Estimates, from a fitted model

Columns: ML-estimated lattice constant [ångströms]; ML-estimated volume per atom [Å³]; ML-estimated elastic modulus E [GPa]; ML-estimated thermal conductivity k [W/(m K)]
BiHoAu (space group P63mc): 5.061 24.9 90 1.62
Ti₃Pb (space group P6₃/mmc): 5.637 18.34 100 4.76
GdRh₂Si₁.₈₈Ge₀.₁₂ (space group I4/mmm): 4.098 16.25 210 17.8
Co₂GaRu (space group Fm-3m): 5.633 12.31 210 43.3
Rb2Ta6PbCl18 (space group R-3): 10.10 24.7 33 1.27
Tc₀.₉₉Re₀.₀₁Bi₃O₈ (space group P2₁3): 9.15 15.25 64 1.19
Y₃GaNiSe₇ (space group P6₃): 9.95 23.0 77 1.05
RbMoF3 (space group Pm-3m): 4.543 16.51 62 2.76